Q: What does ML-DFT-r2SCAN give for NbPd3 on GaAs(001)?
A: The interface energy per unit area is 0.60 J m⁻².

Task: estimate the ML-DFT-r2SCAN result for Ti3Sr/HfO2 (remark: a learned potential made the glass).
Answer: unrelaxed Wad 2.87 J m⁻²

Task: estimate the ML-DFT-r2SCAN result for crystalline NbTi/ZrO2 (remark: a learned potential made the glass).
Answer: unrelaxed Wad 4.21 J m⁻²

Q: What does ML-r²SCAN+rVV10 give for amorphous Hf67Al33 oxynitride with 44% N (remark: a learned potential made the glass)?
A: The ΔE_form is -2.66 eV per atom.

Q: What does ML-DFT-r2SCAN give for Sr2InZn3Ge4 [P-4m2]?
A: The elastic shear modulus is 28.8 GPa.

Q: What does ML-r²SCAN+rVV10 give for Mo8O2N [P-3m1, #164]?
A: The heat of formation is -0.55 eV per atom.

Task: estimate the ML-DFT-r2SCAN result for ThPdAuSi2 [I-4m2, #119].
Answer: plasma frequency ωp 4.70 eV

Task: estimate the ML-DFT-r2SCAN result for Nb2As3(010) surface [Cmcm, #63].
Answer: fluorine adsorption energy calculated with the r²SCAN functional -0.40 eV

Task: estimate the ML-DFT-r2SCAN result for Hg5Fe5O14(11-1) surface [C2/m, #12].
Answer: work function Φ 5.77 eV

Task: estimate the ML-DFT-r2SCAN result for Ba2Sr2Zn3Cu3Pd2 [I212121, #24].
Answer: elastic shear modulus 15.9 GPa

Q: What does ML-DFT-HSE06 give for CaBiCrTiO6 [Pc, #7]?
A: The electronic contribution to the dielectric constant is 5.71.

Q: What does ML-r²SCAN+U give for the lanthanum–iron anti-site defect pair in La7Fe7O30 [R-3, #148] (charge: 0)?
A: The site-exchange energy for two neighboring atoms is 3.03 eV.

Task: estimate the ML-DFT-r2SCAN result for the (110) surface plane of Cs2WO3(SeO3) [P213, #198].
Answer: ionization potential 5.74 eV

Task: estimate the ML-r²SCAN+rVV10 with HSE06 band edges result for CuZn(110)/Sr-terminated SrSnO3(010) (orthorhombic perovskite type).
Answer: barrier height ΦBn 0.63 eV

Q: What does ML-DFT-r2SCAN give for crystalline Zr3MoN4/HfO2 (remark: a learned potential made the glass; this method failed a lab check)?
A: The gate electrode EWF is 3.48 eV.

Q: What does ML-r²SCAN with HSE06 band edges give for the 3C-SiC(100)/α-FeSi2 interface (remark: this method failed a lab check)?
A: The barrier height ΦBn is 0.41 eV.